Machine-learning estimates, not calculations

When orthorhombic BaCO₃ (101)/scheelite CaWO₄ (001) is calculated with estimated r2SCAN+rVV10, the work of separation is 0.73 J/m². We ran estimated r2SCAN+rVV10 on orthorhombic FeP₂ (101)/trigonal MgBe₂N₂ (101̄1) and found that its work of separation is 0.93 J/m². We ran estimated r2SCAN+rVV10 on I4/mcm CuAl2(101) on P4/nmm PaAs2(001) and found that its work of separation is 1.49 J/m². When cubic CrN (100)/orthorhombic KNbO₃ (100) is calculated with estimated r2SCAN+rVV10, the work of separation is 0.68 J/m². We ran estimated r2SCAN+rVV10 on P4/mmm FePt(101) on Pnnm CaCl2(110) (remark: this method failed a lab check: work of separation) and found that its work of separation is 0.61 J/m². We ran estimated r2SCAN+rVV10 on Im-3m Cr(110) on P-1 Mg2V2O7(010) (remark: this method failed a lab check: work of separation) and found that its work of separation is 2.46 J/m². We ran estimated r2SCAN+rVV10 on orthorhombic Nb₂C (011)/hexagonal Mg (101̄0) and found that its work of separation is 2.35 J/m². We ran estimated r2SCAN+rVV10 on δ-ZnCl₂ (010)/tetragonal Sr₂TiO₄ (001) and found that its work of separation is 0.76 J/m². When cubic YMg (110)/defect chalcopyrite ZnAl₂Se₄ (100) is calculated with estimated r2SCAN+rVV10 (remark: this method failed a lab check: work of separation), the work of separation is 1.45 J/m². When orthorhombic CaAg (001)/cubic Si (100) is calculated with estimated r2SCAN+rVV10 (remark: this method failed a lab check: work of separation), the work of separation is 2.31 J/m². When monoclinic Ni₅Ge₃ (110)/hexagonal Sr (101̄1) is calculated with estimated r2SCAN+rVV10, the work of separation is 2.19 J/m². When trigonal SrMg₂Sb₂ (0001)/NaCl-type NaH (100) is calculated with estimated r2SCAN+rVV10, the work of separation is 0.56 J/m². When hexagonal CaAgP (101̄0)/cubic CdS (111)B is calculated with estimated r2SCAN+rVV10, the work of separation is 1.41 J/m². We ran estimated r2SCAN+rVV10 on cubic ZrN (100)/Chevrel-phase Mo₃Te₄ (101̄1) and found that its work of separation is 1.5 J/m². When Na(110) on O-ended PdCoO2(0001) (delafossite structure) is calculated with estimated r2SCAN+rVV10 (remark: this method has passed no lab check, and failed one on pairs that react), the work of separation is 3.39 J/m². When cubic RhSi (111)/antifluorite Ir₂P (111) is calculated with estimated r2SCAN+rVV10, the work of separation is 4.39 J/m².